A fitted model's guesses for real and hypothetical materials (not first-principles results)

## Ba3Hf2TiO9(10-12) in P-3m1
ML-r2SCAN results
estimated gap at face: 2.85 eV

## beryllium monosulfide(100) in F-43m
ML-r2SCAN results
estimated gap at face: 3.23 eV

## MgCrSi2O6(100) in Pbca
ML-r2SCAN+U results
estimated gap at face: 1.82 eV

## ZnNiPdF6(10-10) in P-31c
ML-r2SCAN+U results
estimated gap at face: 1.32 eV

## MgCdZnAs2 in P42/nmc, (001) surface
ML-r2SCAN+rVV10 results
estimated gap at face: 0.52 eV

## Y3PtGaS7(10-10) in P6_3
ML-r2SCAN results
estimated gap at face: 1.17 eV

## Ga2SiO5(20-1) in C2/c
ML-r2SCAN results
estimated gap at face: 3.67 eV

## LuBiO4(110) in C2/c
ML-r2SCAN results
estimated gap at face: 0.77 eV

## ordered Zn0.4Cd0.6Br2(100) in Pnma
ML-r2SCAN+rVV10 results
estimated gap at face: 2.69 eV

## ordered In0.75Al0.25As(001) in I-42m
ML-r2SCAN+rVV10 results
estimated gap at face: 0.71 eV

## La3AlTiS7 in P63, (10-10) surface
ML-r2SCAN results
estimated gap at face: 0.14 eV

## Te3SO12 in P-1, (011) surface
ML-r2SCAN results
estimated gap at face: 1.43 eV

## BaTiO3 in R-3c, (11-20) surface
ML-r2SCAN results
estimated gap at face: 2.24 eV

## SrZrN2(100) in P4/nmm
ML-r2SCAN results
estimated gap at face: 1.48 eV

## Tl4Ta2O11(001) in P-1
ML-r2SCAN results
estimated gap at face: 1.04 eV

## rubidium hexafluororuthenate(V) in R-3, (0001) face
ML-r2SCAN results
estimated gap at face: 1.89 eV